Formula  Symmetry  Case  Theory  Remark  Result
a-Sr₀.₆₁La₀.₂₇P₀.₁₂O₁.₃₁₅  -  -  ML-r2SCAN+rVV10  a learned potential made the glass  Young's modulus of elasticity 58 GPa
Ca2VCoTe2O12  P1  -  ML-HSE06 hybrid DFT  -  static k value 14.7
KLaCd₂Sb₂O  P4/nmm, tetragonal  -  ML-r2SCAN+rVV10  -  bulk modulus K 40.2 GPa
BePd on InAlAs2(001)  -  -  ML-r2SCAN meta-GGA  -  energy per unit interface area 0.82 J/m^2
Co(0001) [P6₃/mmc]/CuAu₃(100) [Pm3̄m] stack  -  -  ML-r2SCAN+rVV10  this method failed a lab check  work of separation per unit area 3.39 J/m^2
MnPa₄S₁₀  P1̄, triclinic  -  ML-r2SCAN meta-GGA  -  ħω_p 0.59 eV
Ca5Ge2As6  Pbam  -  ML-r2SCAN+rVV10, quasi-harmonic to first order  -  mean linear thermal expansion coefficient at 300 K from r2SCAN 14.7 ×10⁻⁶ K⁻¹
ZnS(110) [F4̄3m]/Ba₃P₁₄(010) [P2₁/c]  -  -  ML-r2SCAN+rVV10 with HSE06 band edges  -  valence band offset Ev(ZnS) − Ev(Ba₃P₁₄) -0.40 eV
GaI3  C2  -  ML-r2SCANh  -  static k value 6.07
AgPd₂Te₄  P2/m, monoclinic  -  ML-r2SCAN+rVV10  -  bulk modulus K 64 GPa
(100) ScMnGe surface  F4̄3m, cubic  -  ML-r2SCAN meta-GGA  -  electron work function 3.59 eV
AlP₀.₄₃₇₅As₀.₅₆₂₅/In₀.₃₁₂₅Al₀.₅Ga₀.₁₈₇₅As₀.₆₂₅P₀.₃₇₅ heterostructure, pseudomorphic on Al₀.₀₆₂₅Ga₀.₉₃₇₅As₀.₆₂₅Sb₀.₃₇₅(001)  -  -  ML-HSE06+SOC  this method failed a lab check  conduction band offset Ec(In₀.₃₁₂₅Al₀.₅Ga₀.₁₈₇₅As₀.₆₂₅P₀.₃₇₅) − Ec(AlAs₀.₅₆₂₅P₀.₄₃₇₅) 0.34 eV
LaIn2GaBr6  R3  -  ML-r2SCAN+rVV10  -  electron effective mass 4.0 m₀
Zn0.0625Cd0.9375Se/Al0.375Ga0.625Sb on GaSb(001)  -  -  ML-HSE06+SOC  this method failed a lab check  conduction band offset Ec(Al₀.₃₇₅Ga₀.₆₂₅Sb) − Ec(Zn₀.₀₆₂₅Cd₀.₉₃₇₅Se) 1.01 eV
Cu₂FeAlO₅  P1̄, triclinic  -  ML-r2SCAN+U and HSE06  -  static k value 12.1
Os(0001) coating on Ta-terminated ε-TaN-type TaN(0001)  -  -  ML-r2SCAN+rVV10  this method failed a lab check  interface separation energy 6.59 J/m^2
TaNbV2N4  C2/c  -  ML-r2SCAN meta-GGA  -  electrical resistivity at 300 K 45.7 uOhm cm
Mo3Ni3N  Fd-3m  neutral N vacancy, N-rich  ML-r2SCAN meta-GGA  -  ΔEf 2.17 eV
HfF4  C2/c  at 300 K  ML-r2SCAN meta-GGA  -  phonon thermal conductivity of the isotopically pure crystal 4.2 W/m-K
amorphous Ti35Al27Si20Zr18 oxide  -  -  ML-r2SCAN meta-GGA  a learned potential made the glass  dielectric constant κ (static) 14.1
InAs(110) contacted by Pt₃Si  -  -  ML-r2SCAN meta-GGA  -  energy per unit interface area 0.53 J/m^2
W₃Ge₂Se₄  C2/m, monoclinic  -  ML-r2SCAN+rVV10  -  shear elastic modulus 61 GPa
LaZn₇  Im3̄m, cubic  -  ML-r2SCAN meta-GGA  -  orientation-averaged linear expansion coefficient α(300 K) 19.0 ×10⁻⁶ K⁻¹
Au(111) coating on SrVO₃(110)  -  -  ML-r2SCAN+rVV10  this method failed a lab check  interface separation energy 0.76 J/m^2